Learned estimates of DFT results for known or invented materials (not first-principles results)

* La2Pd6GeB in R-3m: ML-DFT (r2SCAN) predicted VBM–CBM gap 0.00 eV
* F19Ni2PXe2Zn2 in P2/m: ML-r2SCAN+rVV10 predicted VBM–CBM gap 1.08 eV
* LiGd4H3Br8 in Pm: ML-DFT (r2SCAN) G 12.9 GPa
* SrPb2O5 in P-1, Sr and Pb on each other's sites, charge: 0: ML-DFT (r2SCAN) energy required to interchange two atoms on nearby lattice sites 1.40 eV
* La4MgSn3O12 in P-1: ML-hybrid DFT (HSE06) high-frequency relative permittivity 4.53
* Ca2InO5Zr in P21: ML-hybrid DFT (HSE06) predicted VBM–CBM gap 2.41 eV
* CsSmTe3Zn in Cmcm: ML-r2SCAN and r2SCAN+rVV10 static dielectric constant κ 11.7
* TlCdVCl6 in C2/c: ML-hybrid DFT (HSE06) predicted VBM–CBM gap 2.56 eV
* a-Si-Ti-O-N (cation ratio Si:Ti = 84:16, N/(N+O) = 0.18): ML-DFT (r2SCAN) (remark: a learned potential made the glass) E_form -2.54 eV/atom
* manganese monogermanide in Cmcm, (110)-oriented surface: ML-DFT (r2SCAN) specific surface energy 1.07 J/m2
* MoO24Si6Ta3 in Pca21: ML-r2SCAN+U effective mass of electrons 13.7 m_0
* Ir3Lu in contact with a-HfO2: ML-DFT (r2SCAN) (remark: a learned potential made the glass; this method failed a lab check) effective work function of the metal on the dielectric 4.04 eV
* amorphous aluminum scandium lanthanum oxide (Sc/(Al+Sc+La) = 0.39, La/(Al+Sc+La) = 0.17): ML-DFT (r2SCAN) (remark: a learned potential made the glass) E_form -3.43 eV/atom
* BiPd2Sn in P-6m2, (11-20)-oriented surface: ML-DFT (r2SCAN) work function Φ 4.48 eV
* Ag5O6ScSr2 in C2/m: ML-DFT (r2SCAN) (remark: without LO-TO splitting) ω_max(Γ) 598 cm^-1
* Sn(100) on B-ended AlB2(10−14) (aluminium diboride structure): ML-r2SCAN+rVV10 (remark: this method failed a lab check) work of separation 1.35 J/m2
* AgTaO3/BiGaO3 on CaTiO3(001): an ML model of a dielectric-dependent hybrid+SOC (remark: this method failed a lab check) valence band offset Ev(AgTaO3) − Ev(BiGaO3) -0.18 eV
* LaPSe3 in Pna21: ML-DFT (r2SCAN) heat of formation -1.21 eV/atom
* Sr2AuIn7 in P4mm: ML-DFT (r2SCAN) predicted VBM–CBM gap 0.00 eV
* a-HfCaAlLaOx (Hf:Ca:Al:La = 59:25:8:8): ML-DFT (r2SCAN) (remark: a learned potential made the glass) static relative permittivity εr 17.1
* hexagonal Ti2AlC(0001)/scheelite ZrGeO4(001) contact: ML-r2SCAN+rVV10 with HSE06 band edges (remark: this method failed a lab check) n-type Schottky barrier 1.03 eV
* rutile-type IrO2(110)/cubic PbSe(110) contact: ML-r2SCAN+rVV10 with HSE06 band edges (remark: this method failed a lab check) n-type Schottky barrier 0.04 eV
* a-BMgLaOx (B:Mg:La = 56:23:21): ML-DFT (r2SCAN) (remark: a learned potential made the glass) static relative permittivity εr 10.2
* BiAlO3/CaGeO3 heterostructure, pseudomorphic on SrTiO3(001): an ML model of a dielectric-dependent hybrid+SOC (remark: this method failed a lab check) valence band offset Ev(BiAlO3) − Ev(CaGeO3) 0.92 eV
* BeBiO5P in P31: ML-DFT-PBEsol G 54 GPa
* amorphous Ge45Ga12Sb5S38: ML-hybrid DFT (HSE06) (remark: a learned potential made the glass) predicted Eg excluding tail states 1.77 eV
* hexagonal Re(10-10)/trigonal HfS2(0001) contact: ML-r2SCAN+rVV10 with HSE06 band edges (remark: this method failed a lab check) n-type Schottky barrier 0.26 eV
* phosphorus monoxide in R-3: ML-DFT (r2SCAN) predicted VBM–CBM gap 1.36 eV
* SrPtCu4 in P-6m2: ML-DFT (r2SCAN) resistivity ρ at 300 K 9.2 μΩ-cm
* a-Si–As–Sb–Te–Se (10 at.% Si, 26 at.% As, 16 at.% Sb, 43 at.% Te and 5 at.% Se): an ML model of a learned potential ρ_mass 5.13 g/cc
* Co2FeIn in Fm-3m, (111)-oriented surface: ML-DFT (r2SCAN) work function Φ 4.18 eV
* LaP6Si2 in Cmc21, P-site C, under the most favorable growth conditions for the defect: ML-r2SCAN with HSE06 band edges (remark: further charges may be stable) formation energy with the Fermi level at midgap 1.68 eV